Machine-learning estimates, not calculations

Compound  Functional  Remark  Result
Pd(111) [Fm-3m] on top of MgB9N(0001) [R-3m]  ML-predicted r2SCAN+rVV10  this method failed a lab check: work of separation  work per unit area to separate the interface into two free surfaces 4.36 J m⁻²
Li2Te(110) [Fm-3m] on top of La2TiO5(001) [Pnma]  ML-predicted r2SCAN+rVV10  -  work per unit area to separate the interface into two free surfaces 0.85 J m⁻²
SnTe(111) [Fm-3m] on top of K2O(111) [Fm-3m]  ML-predicted r2SCAN+rVV10  -  work per unit area to separate the interface into two free surfaces 1.09 J m⁻²
Im-3m Fe(110) on P63/mmc Be(0001)  ML-predicted r2SCAN+rVV10  -  work per unit area to separate the interface into two free surfaces 4.83 J m⁻²
CaI2(0001) [P-3m1] on top of BN(111)B [F-43m]  ML-predicted r2SCAN+rVV10  -  work per unit area to separate the interface into two free surfaces 0.28 J m⁻²
Pm-3m TlBr(110) on C2/c LaNbO4(110)  ML-predicted r2SCAN+rVV10  -  work per unit area to separate the interface into two free surfaces 0.67 J m⁻²
Pt3Sn(111) bonded to fluorite-structured NiSi2(111)  ML-predicted r2SCAN+rVV10  this method has passed no lab check, and failed one on pairs that react  reversible work per unit area to separate the interface into two free surfaces 3.08 J m⁻²
Cu(100) [Fm-3m] on top of Ag3Sn(001) [Pmmn]  ML-predicted r2SCAN+rVV10  -  work per unit area to separate the interface into two free surfaces 2.43 J m⁻²
Tl(0001) bonded to CrB-structured YSi(111)  ML-predicted r2SCAN+rVV10  this method has passed no lab check, and failed one on pairs that react  reversible work per unit area to separate the interface into two free surfaces 1.12 J m⁻²
ZrH2(101) [I4/mmm] on top of YNi2(110) [Fd-3m]  ML-predicted r2SCAN+rVV10  -  work per unit area to separate the interface into two free surfaces 2.72 J m⁻²
Cu3Au(111) [Pm-3m] on top of TiH2(101) [I4/mmm]  ML-predicted r2SCAN+rVV10  -  work per unit area to separate the interface into two free surfaces 2.13 J m⁻²
Pt2Ge(10-10) [P-62m] on top of PdGa(110) [P213]  ML-predicted r2SCAN+rVV10  -  work per unit area to separate the interface into two free surfaces 3.11 J m⁻²